ML estimates

formula	method	electron barrier [eV]
Os(0001) on KTaO3(110) (cubic perovskite structure)	ML-r2SCAN+rVV10 with HSE06 band edges	0.0
bismuth(0001) deposited on zirconia(111) (baddeleyite structure)	ML-r2SCAN+rVV10 with HSE06 band edges	1.4
thallium(0001) deposited on niobium pentoxide (110) (B-type pentoxide structure)	ML-r2SCAN+rVV10 with HSE06 band edges	0.9
Cu3Au(111) on Si-ended La2SiO5(010) (X1 oxyorthosilicate structure)	ML-r2SCAN+rVV10 with HSE06 band edges	2.5
gallium(010) deposited on niobium pentoxide (110) (B-type pentoxide structure)	ML-r2SCAN+rVV10 with HSE06 band edges	0.7
platinum(111) deposited on silica(101) (α-cristobalite structure)	ML-r2SCAN+rVV10 with HSE06 band edges	4.7
tin(100) deposited on lithium oxide (110) (antifluorite structure)	ML-r2SCAN+rVV10 with HSE06 band edges	3.6
titanium nitride (001) deposited on vanadium pentoxide (001) (shcherbinaite structure)	ML-r2SCAN+rVV10 with HSE06 band edges	0.4
nickel(001) deposited on cadmium fluoride (110) (fluorite structure)	ML-r2SCAN+rVV10 with HSE06 band edges	0.5
silver(001) deposited on yttrium fluoride (111) (β-YF3 structure)	ML-r2SCAN+rVV10 with HSE06 band edges	4.1
Co(0001) on SrF2(110) (fluorite structure)	ML-r2SCAN+rVV10 with HSE06 band edges	3.8
lead(111) deposited on silica(001) (α-cristobalite structure)	ML-r2SCAN+rVV10 with HSE06 band edges	3.3
niobium(110) deposited on magnesium fluoride (100) (rutile structure)	ML-r2SCAN+rVV10 with HSE06 band edges	2.5
nickel(001) deposited on sodium chloride (110) (rock salt structure)	ML-r2SCAN+rVV10 with HSE06 band edges	2.3
scandium trialuminide (111) deposited on lithium phosphate (010) (lithiophosphate structure)	ML-r2SCAN+rVV10 with HSE06 band edges	3.7
CuPd(110) deposited on sodium oxide (110) (antifluorite structure)	ML-r2SCAN+rVV10 with HSE06 band edges	1.2